1. IrLi₈O₆ in #148: ML-r2SCAN mean linear thermal expansion at 300 K 18.0 ppm/K
2. MoRu7 in P-6m2: ML-r2SCAN mean linear thermal expansion at 300 K 6.3 ppm/K
3. Al₅GeMg₂Pt₅Si in #6: ML-r2SCAN, quasi-harmonic to first order mean linear thermal expansion at 300 K by r2SCAN 10.0 10⁻⁶/K
4. TiNb6Zn3Ge3C3 in Pmn21: ML-r2SCAN mean linear thermal expansion at 300 K 7.7 ppm/K
5. Ba₂GeO₃ in #7: ML-r2SCAN, quasi-harmonic to first order mean linear thermal expansion at 300 K by r2SCAN 14.6 10⁻⁶/K
6. IrLaO₃ in #62: ML-r2SCAN, quasi-harmonic to first order mean linear thermal expansion at 300 K by r2SCAN 6.3 10⁻⁶/K
7. Nb5Ga3Si9N10 in I4/mmm: ML-r2SCAN, quasi-harmonic to first order mean linear thermal expansion at 300 K by r2SCAN 5.9 10⁻⁶/K
8. Sc2SbCs in P63/mmc: ML-r2SCAN mean linear thermal expansion at 300 K 16.6 ppm/K
9. B₈Hf₃Li in #191: ML-r2SCAN, quasi-harmonic to first order mean linear thermal expansion at 300 K by r2SCAN 6.6 10⁻⁶/K
10. LiNaO₇PRuY in #2: ML-r2SCAN+U mean linear thermal expansion at 300 K 10.3 ppm/K
11. ZnSc2O4 in Fd-3m: ML-r2SCAN mean linear thermal expansion at 300 K 7.3 ppm/K
12. Ge₇O₃₅Ta₂Zr₈ in #141: ML-r2SCAN, quasi-harmonic to first order mean linear thermal expansion at 300 K by r2SCAN 3.5 10⁻⁶/K
13. Ge₆O₂₁Sc₄Y₂ in #12: ML-r2SCAN, quasi-harmonic to first order mean linear thermal expansion at 300 K by r2SCAN 2.9 10⁻⁶/K
14. AgAsBa in #194: ML-r2SCAN mean linear thermal expansion at 300 K 15.0 ppm/K
15. IrV₂ in #227: ML-r2SCAN, quasi-harmonic to first order mean linear thermal expansion at 300 K by r2SCAN 6.3 10⁻⁶/K
16. Cr₆Ir₉Sc₅ in #221: ML-r2SCAN mean linear thermal expansion at 300 K 8.3 ppm/K
17. lanthanum oxyfluoride in #129: ML-r2SCAN mean linear thermal expansion at 300 K 12.1 ppm/K
18. CoIn₂Na₂Nb₁₆Sn₃ in #51: ML-r2SCAN mean linear thermal expansion at 300 K 9.7 ppm/K
19. Si2Ge11 in C2/m: ML-r2SCAN mean linear thermal expansion at 300 K 5.8 ppm/K
20. Ga₇In₃La₇Se₇ in #2: ML-r2SCAN mean linear thermal expansion at 300 K 12.9 ppm/K
21. Al₃Mg₃Pd₂Sc₇ in #191: ML-r2SCAN, quasi-harmonic to first order mean linear thermal expansion at 300 K by r2SCAN 12.3 10⁻⁶/K
22. Ca₃MnO₆Zn in #167: ML-r2SCAN+U mean linear thermal expansion at 300 K 12.2 ppm/K
23. BiNbF10 in P-1: ML-r2SCAN, quasi-harmonic to first order mean linear thermal expansion at 300 K by r2SCAN 31.8 10⁻⁶/K
24. Hf₅N₆Zr in #193: ML-r2SCAN mean linear thermal expansion at 300 K 6.3 ppm/K
25. HgBe7Te8 in Pm: ML-r2SCAN, quasi-harmonic to first order mean linear thermal expansion at 300 K by r2SCAN 9.1 10⁻⁶/K
26. Ba₃Mg₂Ni₂ in #194: ML-r2SCAN mean linear thermal expansion at 300 K 19.7 ppm/K
27. In₇Pt₃ in #25: ML-r2SCAN mean linear thermal expansion at 300 K 13.3 ppm/K
28. F₈Mg₃Na₂ in #166: ML-r2SCAN, quasi-harmonic to first order mean linear thermal expansion at 300 K by r2SCAN 21.2 10⁻⁶/K
29. Ga₂Ge₃Zr in #8: ML-r2SCAN, quasi-harmonic to first order mean linear thermal expansion at 300 K by r2SCAN 13.0 10⁻⁶/K
30. inverse spinel zinc orthostannate in #91: ML-r2SCAN, quasi-harmonic to first order mean linear thermal expansion at 300 K by r2SCAN 7.3 10⁻⁶/K
31. C₂TcV₂ in #71: ML-r2SCAN, quasi-harmonic to first order mean linear thermal expansion at 300 K by r2SCAN 5.4 10⁻⁶/K
32. Pd2PtSn in P1: ML-r2SCAN, quasi-harmonic to first order mean linear thermal expansion at 300 K by r2SCAN 12.7 10⁻⁶/K